Surrogate-model predictions

At the ML-predicted HSE06 level, a single Si atom replacing Zr paired with an extra H atom between lattice sites at nearest-neighbour distance in monoclinic ZrO2 (remark: shallow levels aren't counted) shows a (+1/-1) level measured from the valence band maximum of 3.61 eV.
According to ML-HSE06, In on Ti's site next to Nb on Ti's site in rutile TiO2 (P42/mnm) (remark: shallow levels aren't counted) has a thermodynamic charge transition level (+1/0) from the valence band of 0.3 eV.
At the ML-estimated HSE06 level, O on Ge's site next to interstitial Li in alpha-Ge (remark: shallow levels aren't counted) shows a ε(0/-1) − E_V of 0.45 eV.
According to ML-predicted HSE06, Li on Ca's site next to interstitial Cu in cubic CaF2 (remark: shallow levels aren't counted) has a transition level above valence band (0/-2) of 8.42 eV.
At the ML-predicted HSE06 level, a nearest-neighbor pair of interstitial O and C at an O site in α-quartz SiO2 (remark: shallow levels aren't counted) shows a -2/-4 ionization level above the VBM of 7.21 eV.
According to ML-estimated HSE06, a complex of As on the N site and Li in place of one Al atom in wurtzite AlN (remark: shallow levels aren't counted) has a 0/-1 level relative to the VBM of 2.23 eV.
According to estimated HSE06, C substituting for Se directly beside the Na_Zn substitutional defect in zinc-blende ZnSe (remark: shallow levels aren't counted) has an energy of the +1/-1 transition above the valence band top of 0.53 eV.
According to ML-predicted HSE06, a Mo_La substitution next to an extra, interstitial Cr atom in hexagonal La2O3 (remark: shallow levels aren't counted) has a E(+3/+2) − E_VBM of 2.74 eV.
According to estimated HSE06, Cd substituting for Be paired with Mo substituting for Be in wurtzite BeO (remark: shallow levels aren't counted) has a -3/-4 thermodynamic level (from VBM) of 9.04 eV.
At the ML-predicted HSE06 level, the Mn-on-Zr substitution with interstitial Na as its nearest neighbour in ZrSiO4 (I41/amd) (remark: shallow levels aren't counted) shows a 0/-1 level, VBM-referenced of 3.16 eV.
According to ML-predicted HSE06, the Ag_Si-Mn_i complex in diamond cubic Si (remark: shallow levels aren't counted) has a ε(0/-1) referenced to the valence band edge of 0.97 eV.
According to surrogate HSE06, a single K interstitial in the first coordination shell of P occupying one Ge site in SiGe, ordered as zinc blende (the real alloy is random) (remark: shallow levels aren't counted) has a thermodynamic charge transition level (+2/0) from the valence band of 0.79 eV.